Provenance: each value below was estimated by a machine-learned model emulating the named method, and none was calculated or measured. Some random noise has been added.

Estimated defect binding energy (pair and separate parts all uncharged, positive means bound) for the nearest-neighbour configuration of the Cd-on-Ge substitution and one Sn atom in place of a host Si atom in SiGe (surrogate HSE06): 0.55 eV.
What does surrogate HSE06 give for the defect-defect binding energy of a pair of adjacent defects in Si (Fd-3m) comprising a substitutional La atom and the Co_i defect (remark: all defects neutral)? about 2.3 eV.
With surrogate HSE06, the trapping energy (energy released when the neutral cluster binds one more neutral interstitial) for the Ru_i defect attached to a vacant site bordered by four Se in substitutional positions in silicon is 0.9 eV.
If surrogate HSE06 is used for Li occupying one Ge site next to an extra Ru atom between lattice sites in SiGe, the resulting pairing energy (isolated neutral defects minus neutral pair, positive if bound) is 2.7 eV.
We report the surrogate HSE06 defect binding energy (pair and separate parts all uncharged, positive means bound) for one Si atom in place of a host Ge atom in the first coordination shell of an interstitial Na atom in Ge (Fd-3m) as about -0.1 eV.
